{"formula": "(20-1)-oriented CdNi2O6 surface", "sg": "C2/m", "case": "from the bulk band edges", "xc": "ML-r2SCAN meta-GGA", "valence band maximum below the vacuum level [eV]": 6.96}
{"formula": "Te", "sg": "P3121", "case": "H interstitial, optimal growth conditions for forming the defect", "xc": "ML-r2SCAN+rVV10 with HSE06 band edges", "remark": "further charges may be stable", "formation energy with the Fermi level at midgap [eV]": 1.69}
{"formula": "BiHfNi", "sg": "C2/m", "xc": "ML-PBEsol+SOC", "electron-phonon resistivity at 300 K [μΩ-cm]": 50}
{"formula": "La12Si5Zn", "sg": "Immm", "xc": "ML-r2SCAN meta-GGA", "G [GPa]": 21.0}
{"formula": "YGa2 deposited on InGaP2(001)", "xc": "ML-r2SCAN meta-GGA", "interfacial energy σ [J/m²]": -0.06}
{"formula": "(100)-oriented NiV4O10·4H2O surface", "sg": "P-1", "case": "from the bulk band edges", "xc": "ML-r2SCAN+U", "valence band maximum below the vacuum level [eV]": 6.29}
{"formula": "Ca5Si3 deposited on AlGaAs2(001)", "xc": "ML-r2SCAN meta-GGA", "interfacial energy σ [J/m²]": -0.80}
{"formula": "GeMg2P4Si", "sg": "Pc", "case": "neutral P vacancy, P-rich chemical potentials", "xc": "ML-r2SCAN meta-GGA", "formation energy [eV]": 2.81}
{"formula": "SiO(HBiO4)·2H2O", "sg": "P21/c", "xc": "ML-r2SCAN+U+rVV10", "hole eff. mass [m_e]": 2.82}
{"formula": "Cu2MgS3SeSi", "sg": "Cm", "case": "Pd atom occupying a Si lattice site", "xc": "ML-r2SCAN with HSE06 band edges", "remark": "further charges may be stable", "trap level E_t − E_v (+/0) [eV]": 0.48}
{"formula": "Ra6Zn3Bi6P8N4", "sg": "P4/mmm", "xc": "ML-r2SCAN+rVV10", "E_f [eV/atom]": -0.63}
{"formula": "MoPt2Si3 deposited on AlGaN2(10-10)", "xc": "ML-r2SCAN meta-GGA", "interfacial energy σ [J/m²]": 1.27}
{"formula": "cubic YIr2(110) on top of cubic calcium(111)", "xc": "ML-r2SCAN+rVV10", "remark": "this method failed a lab check", "interfacial work of separation [J/m²]": 2.95}
{"formula": "Ta2Cl3 in bilayer form", "xc": "ML-r2SCAN+rVV10", "remark": "this method failed a lab check", "work of adhesion [J/m²]": 0.257}
{"formula": "Ba6Bi3CsSrTe3", "sg": "R3", "xc": "ML-r2SCAN+rVV10", "predicted band-gap energy [eV]": 1.37}
{"formula": "BiInSe3", "sg": "P-31m", "xc": "ML-HSE06 hybrid DFT", "ε_s": 34.0}